Estimates from a network trained on simulations for materials that may not exist (not simulated directly):

film of Au (001) on BeO (10−10) / ML-r2SCAN+rVV10 (remark: this method failed a lab check) / contact angle (CA): 124 °
CuPd(110) on K-ended KMgF3(001) (cubic perovskite structure) / ML-r2SCAN+rVV10 (remark: this method failed a lab check) / contact angle (CA): 142 °
film of Mg (0001) on ZrSiO4 (101) / ML-r2SCAN+rVV10 (remark: this method failed a lab check) / contact angle (CA): 53 °
film of Al3Sc (111) on MgGa2O4 (001) / ML-r2SCAN+rVV10 (remark: this method failed a lab check) / contact angle (CA): 108 °
Pt(111) on BaWO4(001) (scheelite structure) / ML-r2SCAN+rVV10 (remark: this method failed a lab check) / contact angle (CA): 131 °
film of Ta (110) on Al-terminated AlB2 (0001) / ML-r2SCAN+rVV10 (remark: this method failed a lab check) / contact angle (CA): 58 °
CuAu(101) on MoB(110) (α-MoB structure) / ML-r2SCAN+rVV10 (remark: this method failed a lab check) / contact angle (CA): 4 °
film of Os (0001) on MoSi2 (101) / ML-r2SCAN+rVV10 (remark: this method failed a lab check) / contact angle (CA): 76 °
Cu(001) on BeO(10−10) (wurtzite structure) / ML-r2SCAN+rVV10 (remark: this method failed a lab check) / contact angle (CA): 130 °
Al(001) on Ti-ended PbTiO3(100) (tetragonal perovskite structure) / ML-r2SCAN+rVV10 (remark: this method failed a lab check) / contact angle (CA): 86 °
film of CuAu (101) on VC (110) / ML-r2SCAN+rVV10 (remark: this method failed a lab check) / contact angle (CA): 0 °
film of Pd (111) on BaWO4 (101) / ML-r2SCAN+rVV10 (remark: this method failed a lab check) / contact angle (CA): 130 °
film of Pd (111) on Ta-terminated Ta2AlC (0001) / ML-r2SCAN+rVV10 (remark: this method failed a lab check) / contact angle (CA): 0 °
Bi(0001) on CaMoO4(001) (scheelite structure) / ML-r2SCAN+rVV10 (remark: this method failed a lab check) / contact angle (CA): 93 °
film of Cu (001) on C49-type TiSi2 (111) / ML-r2SCAN+rVV10 (remark: this method failed a lab check) / contact angle (CA): 67 °
Al(001) on Al2SiO5(101) (andalusite structure) / ML-r2SCAN+rVV10 (remark: this method failed a lab check) / contact angle (CA): 110 °
film of Pt3Sn (111) on Ti-terminated Ti2SnC (0001) / ML-r2SCAN+rVV10 (remark: this method failed a lab check) / contact angle (CA): 0 °
film of Sn (100) on B-terminated MgB2 (10−14) / ML-r2SCAN+rVV10 (remark: this method failed a lab check) / contact angle (CA): 8 °
film of Re (0001) on Ti-terminated Ti2SC (0001) / ML-r2SCAN+rVV10 (remark: this method failed a lab check) / contact angle (CA): 58 °
film of Zn (0001) on La2SiO5 (100) / ML-r2SCAN+rVV10 (remark: this method failed a lab check) / contact angle (CA): 60 °
film of CuAu (101) on BAs (110) / ML-r2SCAN+rVV10 (remark: this method failed a lab check) / contact angle (CA): 74 °
Ta(110) on HfSi(111) (FeB structure) / ML-r2SCAN+rVV10 (remark: this method failed a lab check) / contact angle (CA): 62 °
RuAl(110) on HfC(001) (rock salt structure) / ML-r2SCAN+rVV10 (remark: this method failed a lab check) / contact angle (CA): 83 °
Sr(001) on NaCl(110) (rock salt structure) / ML-r2SCAN+rVV10 (remark: this method failed a lab check) / contact angle (CA): 88 °